To the reader: each result here is what a machine-learned model estimates the named functional would give, not a calculation or measurement. Some random noise has been added.

With the estimated r2SCAN functional, the relaxed work of adhesion for the Sb(0001)/NiSi(111) (MnP structure) interface after the addition of 7.0 O atoms per square nanometre (remark: not checked against measurements) works out to 0.45 J/m2.
In the estimated r2SCAN+rVV10 description of Cu(111) on Ta-ended TaN(0001) (tungsten carbide structure) with a sheet density of 5.8e14 B atoms per cm² trapped beneath the film (remark: this method has passed no lab check, and failed one on pairs that react), the work of separation (relaxed, with the impurity staying on whichever surface gives the lower energy) is about 4.02 J/m².
Within estimated r2SCAN+rVV10, the relaxed interfacial work of separation for CrB-type NbB(111) coated with Nb(110), with S at 8.1 atoms per nm² at the boundary (remark: this method has passed no lab check, and failed one on pairs that react) comes to 1.9 J/m2.
[estimated r2SCAN] The relaxed film-substrate work of separation for YAlO3(010) (orthorhombic perovskite structure) coated with W(110), with a sheet density of 1.0e15 S atoms per cm² at the boundary (remark: not checked against measurements) is about 0.37 J/m2.
The predicted relaxed work of adhesion for polar orthorhombic hafnia-type ZrO2(210) covered first with 1.1e15 B atoms per square centimetre and then with In(101) (remark: this method failed a lab check: a work of adhesion's change between two substrates), using estimated r2SCAN+rVV10, is 0.7 J/m².
Going by estimated r2SCAN, the relaxed work of adhesion for the Mo(110)/TaN-ended ε-Fe2N-type Ta2N(10-11) stack with 10.6 atoms/nm² of S between the layers (remark: not checked against measurements) should be about 1.0 J/m2.
The estimated r2SCAN value of the relaxed adhesion energy (work per area to split the interface, minimized over which surface keeps the impurity) for a film of Ru(0001) on PbO(001) (litharge structure) with a sheet density of 7.4e14 Cl atoms per cm² at the interface (remark: not checked against measurements) is 0.1 J/m2.
The table lists the estimated r2SCAN+rVV10 relaxed adhesion energy (work per area to split the interface, minimized over which surface keeps the impurity) for Ag(111) bonded to NiSi2(111) (fluorite structure) with 10.0 atoms of B per square nanometre in between (remark: this method has passed no lab check, and failed one on pairs that react) as 1.6 J/m2.
For In(101) in contact with 4H-type SiC(11-20) across an interface containing 8.4 atoms/nm² of Cl (remark: this method failed its lab check), we find the estimated r2SCAN+rVV10 impurity-modified work of separation to be about 1.45 J/m².
In this work, the relaxed separation energy per unit area for Pt(111)/tetragonal zirconia-type HfO2(101) with 0.71 ML of H between film and substrate (remark: not checked against measurements) at the estimated r2SCAN level is 0.2 J/m².
